Estimated by a model fitted to DFT

Pm-3m HfIr3(100) on R-3m MoB2(10-14) | ML-r2SCAN+rVV10 | work of separation W_sep: 4.7 J m⁻²
I4/mmm MoSi2(101) on Pm-3n V3Si(110) | ML-r2SCAN+rVV10 | work of separation W_sep: 4.8 J m⁻²
PtSi(100)/Ta2B(101) stack | ML-r2SCAN+rVV10 | work of separation W_sep: 5 J m⁻²
cubic GaN(100)/SnF4(001) stack | ML-r2SCAN+rVV10 | work of separation W_sep: 0.9 J m⁻²
AgMg(110) on a Sc2O3(110) (bixbyite structure) substrate | ML-r2SCAN+rVV10 (remark: this method failed a lab check: a work of adhesion's change between two substrates) | work of separation W_sep: 1.3 J m⁻²
YIr2(111)/Ca2Ge(001) stack | ML-r2SCAN+rVV10 (remark: this method failed a lab check: work of separation) | work of separation W_sep: 2.3 J m⁻²
CoAl(110) on a Sr-terminated SrHfO3(101) (orthorhombic perovskite structure) substrate | ML-r2SCAN+rVV10 (remark: this method failed a lab check: a work of adhesion's change between two substrates) | work of separation W_sep: 1.2 J m⁻²
Ni3Si(110)/Al(100) stack | ML-r2SCAN+rVV10 | work of separation W_sep: 4.5 J m⁻²